Compound	Method	Remark	n-type Schottky barrier height [eV]
Bi₂Te₃ monolayer on an Au (111) electrode	ML-r²SCAN+rVV10 with HSE06 band edges	this method failed a lab check	-0.60
Bi₂Te₃ monolayer on a Pb (111) electrode	ML-r²SCAN+rVV10 with HSE06 band edges	this method failed a lab check	-0.76
MoSSe monolayer (Se side down) on a ZrSiS electrode	ML-r²SCAN+rVV10 with HSE06 band edges	this method failed a lab check	1.25
PbI₂ monolayer on a CoSi₂ (110) electrode	ML-r²SCAN+rVV10 with HSE06 band edges	this method failed a lab check	0.50